Surrogate-model predictions

| compound | theory | remark | work of separation [J/m²] |
|---|---|---|---|
| LaRu2(111) deposited on VIr3(100) | ML-r2SCAN+rVV10 | - | 3.88 |
| Pb(100) deposited on TaAs2(20-1) | ML-r2SCAN+rVV10 | - | 1.23 |
| La(111) on rutile-type SiO2(100) | ML-r2SCAN+rVV10 | this method failed a lab check: a work of adhesion's change between two substrates | 0.91 |
| TaSe3(001) deposited on HfPdSn(110) | ML-r2SCAN+rVV10 | this method failed a lab check: work of separation | 1.49 |